Q: What does ML-DFT-r2SCAN give for NaBeH3 (P21/c)?
A: The hole effective mass mp* is 2.14 m₀.

Task: estimate the ML-DFT-r2SCAN result for Fe71Si7B16W6 glass (remark: a learned potential made the glass).
Answer: volumetric mass density 8.17 g cm⁻³

Q: What does ML-r²SCAN+rVV10 give for C24H20AuCl10O2 (P-1)?
A: The modulus of elasticity in shear is 5.2 GPa.

Q: What does ML-DFT-r2SCAN give for La2Pd2O5 (P42/m) (temperature: 300 K)?
A: The κ_lat without phonon-isotope scattering is 8.8 W/m-K.

Q: What does ML-DFT-r2SCAN give for amorphous Si90Sc10 oxynitride with 23% N (remark: a learned potential made the glass)?
A: The formation energy E_f is -2.47 eV atom⁻¹.

Task: estimate the ML-DFT-r2SCAN result for CaGeAg6 (Pmm2).
Answer: bulk modulus B0 77 GPa

Q: What does ML-r²SCAN+rVV10 with HSE06 band edges give for As on Sb's site in RbSb2 (C2/m) (in the growth that favours it most) (remark: further charges may be stable)?
A: The midgap formation energy is -0.03 eV.

Task: estimate the ML-r²SCAN+rVV10 with HSE06 band edges result for PdGa(100) (P213)/CaS(100) (Fm-3m) (remark: this method failed a lab check).
Answer: Ec − EF at the interface 1.27 eV

Q: What does ML-DFT-r2SCAN give for the (311) surface of Ca3Pt2Ga (Fd-3m)?
A: The surface energy per unit area is 0.86 J/m².

Q: What does ML-r²SCAN+rVV10 on a learned potential's paths give for interstitial Sc (Sc(i)) diffusion in Sc2Te2Se (C2/c) (ion charge: 1, path: the easiest)?
A: The Em is 1.67 eV.

Q: What does ML-DFT-r2SCAN give for SrCu4O3 (Pmma)?
A: The predicted Eg is 0.72 eV.

Task: estimate the ML-r²SCAN+U result for BiHg2ScO6 (I-4m2).
Answer: predicted Eg 0.37 eV

Task: estimate the ML-r²SCAN+rVV10 result for AgMg(110) on top of baddeleyite-structured ZrO2(001) (remark: this method failed a lab check).
Answer: work of separation W_sep 1.30 J/m²

Q: What does ML-r²SCAN+rVV10 give for Ta2Co2InSb (I-42d) (at 300 K)?
A: The κ_lat without phonon-isotope scattering is 17.4 W/m-K.

Task: estimate the ML-r²SCAN+rVV10 result for 35.1Al2O3–52.7ZnO–12.2SiO2 glass (mol%) (remark: a learned potential made the glass).
Answer: ΔEf -2.64 eV atom⁻¹

Task: estimate the ML-r²SCAN+rVV10 result for InBa4As7 (Pmn21).
Answer: average electron effective mass 0.61 m₀

Q: What does ML-DFT-r2SCAN give for a neutral N vacancy (V(N)) in Ti4Ir3N (R-3m) (μ_N at the N-rich limit)?
A: The formation energy E_f is 3.17 eV.

Task: estimate the ML-DFT-r2SCAN result for ZrTa2Ga3Ru6 (P3).
Answer: plasma energy 2.45 eV

Q: What does ML-r²SCAN+rVV10 give for Li2SnZrSe4 (100) (C2/c)?
A: The ionization potential is 4.43 eV.

Task: estimate the ML-r²SCAN+rVV10 with HSE06 band edges result for a Ti vacancy (V(Ti)) in KCuTiS3 (P21/m) (Δμ at the growth limit of lowest defect ΔHf) (remark: further charges may be stable).
Answer: midgap formation energy 1.47 eV

Task: estimate the ML-DFT-r2SCAN result for amorphous Zr40Al40P12Si8 oxide (remark: a learned potential made the glass).
Answer: static relative permittivity εr 12.1

Task: estimate the ML-DFT-r2SCAN result for a neutral Se vacancy (V(Se)) in Na2GeOSe2 (Cmc21) (μ_Se at the Se-rich limit).
Answer: formation energy E_f 1.70 eV

Q: What does ML-r²SCAN+rVV10 give for CaMg2N2 (0001) (P-3m1)?
A: The surface energy per unit area is 1.15 J/m².

Q: What does ML-DFT-r2SCAN give for SrCdCu2O4 (I4/mmm)?
A: The hole effective mass mp* is 0.63 m₀.